Estimated by a model fitted to DFT

Within ML-predicted r²SCAN+rVV10, Ir (100) on Re (0001) is found to have a work of separation of 6.16 J/m².
Within ML-predicted r²SCAN+rVV10, Nb3Ge (100) on Ag2BaSnSe4 (001) (remark: this method failed a lab check: work of separation) is found to have a work of separation of 2.36 J/m².
Within ML-predicted r²SCAN+rVV10, V2GaC (10-10) on LaSe (100) is found to have a work of separation of 1.31 J/m².
P6/mmm TiB2(10-12) on R-3m Sb(0001) was studied in ML-predicted r²SCAN+rVV10, where its work of separation equals 1.86 J/m².
Within ML-predicted r²SCAN+rVV10, P-6m2 MoC(11-20) on C2/m TaTe2(20-1) is found to have a work of separation of 1.17 J/m².
Within ML-predicted r²SCAN+rVV10, Mo2N (100) on α-W (110) is found to have a work of separation of 4.47 J/m².
YH2 (110) on Gd3GaO6 (110) was studied in ML-predicted r²SCAN+rVV10 (remark: this method failed a lab check: work of separation), where its work of separation equals 1.71 J/m².
tetragonal BaTiO3 (100) on Cu3NbS4 (100) was studied in ML-predicted r²SCAN+rVV10, where its work of separation equals 1.03 J/m².
Within ML-predicted r²SCAN+rVV10, HfSi2 (010) on cubic C (110) (remark: this method failed a lab check: work of separation) is found to have a work of separation of 4.48 J/m².
YRh2 (100) on Bi2TeO6 (010) was studied in ML-predicted r²SCAN+rVV10 (remark: this method failed a lab check: work of separation), where its work of separation equals 2.87 J/m².
TiAl (101) on Ti2AlC (0001) was studied in ML-predicted r²SCAN+rVV10, where its work of separation equals 4.06 J/m².
Fm-3m LaMg3(100) on I-4 ZnGa2Se4(100) was studied in ML-predicted r²SCAN+rVV10 (remark: this method failed a lab check: work of separation), where its work of separation equals 1.7 J/m².
Within ML-predicted r²SCAN+rVV10, Ti3O (0001) on TaS2 (0001) is found to have a work of separation of 3.41 J/m².
I41/amd Sn(110) on R-3m PdCoO2(01-12) was studied in ML-predicted r²SCAN+rVV10, where its work of separation equals 1.54 J/m².
cubic NbN (100) on TaB (010) was studied in ML-predicted r²SCAN+rVV10, where its work of separation equals 3.63 J/m².
MgAu (110) on Mo5Si3 (110) was studied in ML-predicted r²SCAN+rVV10, where its work of separation equals 2.56 J/m².